Approximate values from a learned model (not calculations):

formula	space group	functional	estimated band gap [eV]
Mn₄GeS₈	R3̄m	ML-r2SCAN	0.0